Approximate values: calculated results with some random noise added.

Here the binding energy of the complex (neutral pair from neutral constituents, energy released on pairing) for a Sn dopant on a Si site adjacent to Na at an interstitial site (Sn_{Si}–Naᵢ) in alpha-quartz silicon(IV) oxide (No. 154) is given by approximate hybrid DFT (HSE06) as about 2.48 eV.
As for a Cl dopant on an O site adjacent to an In dopant on a Ga site (ClO–InGa) in monoclinic gallium sesquioxide, the binding energy of the complex (neutral pair from neutral constituents, energy released on pairing) with approximate hybrid DFT (HSE06) comes out at 0.6 eV.
For a Cl dopant on a C site adjacent to a Sc dopant on a Si site (ClC–ScSi) in 4H-carborundum (No. 186), the binding energy of the complex (neutral pair from neutral constituents, energy released on pairing) expected from approximate hybrid DFT (HSE06) is about 2.91 eV.
Within approximate hybrid DFT (HSE06), the binding energy of the complex (neutral pair from neutral constituents, energy released on pairing) for a Si dopant on a Ga site adjacent to a vacancy on the N sublattice (SiGa–VN) in alpha-gallium mononitride comes to about -0.16 eV.
As for a Ca dopant on a Zr site adjacent to a Nb dopant on a Zr site (CaZr–NbZr) in m-zirconium(IV) oxide (remark: the host may rearrange around Ca_Zr(0)), the binding energy of the complex (neutral pair from neutral constituents, energy released on pairing) with approximate hybrid DFT (HSE06) comes out at 2.42 eV.
For Be on C's site next to S on C's site in C (Fd-3m), the binding energy of the complex (neutral pair from neutral constituents, energy released on pairing) expected from approximate hybrid DFT (HSE06) is about 9.10 eV.
If you need the binding energy of the complex (neutral pair from neutral constituents, energy released on pairing) for a Re dopant on a W site adjacent to a vacancy on the S sublattice (ReW–VS) in 2H-tungsten(IV) sulfide (No. 194) (remark: the donor level of Re_W is probably too deep), approximate hybrid DFT (HSE06) gives 1.2 eV.
Going by approximate hybrid DFT (HSE06), the binding energy of the complex (neutral pair from neutral constituents, energy released on pairing) for a F dopant on an O site adjacent to a vacancy on the Ge sublattice (FO–VGe) in rutile germanium(IV) oxide (No. 136) (remark: the host may rearrange around F_O–v_Ge(0); F_O–v_Ge can rearrange into a lower defect; v_Ge(0) can rearrange into a lower defect; the host may rearrange around v_Ge(0); v_Ge can rearrange into a lower defect) should be 3.89 eV.
For Cl on O's site next to Hf on Al's site in alpha-Al2O3 (R-3c) (remark: Cl_O–Hf_Al(0) has rearranged away from the named sites; the host may rearrange around Cl_O–Hf_Al(0)), the approximate hybrid DFT (HSE06) binding energy of the complex (neutral pair from neutral constituents, energy released on pairing) is 2.44 eV.
Our approximate hybrid DFT (HSE06) estimate of the binding energy of the complex (neutral pair from neutral constituents, energy released on pairing) for C on N's site next to O on N's site in wurtzite GaN (P63mc) is about 3.3 eV.
Note on a Hf dopant on an Al site adjacent to a Zr dopant on an Al site (HfAl–ZrAl) in alpha-aluminum(III) oxide: binding energy of the complex (neutral pair from neutral constituents, energy released on pairing) with approximate hybrid DFT (HSE06) is 1.7 eV.
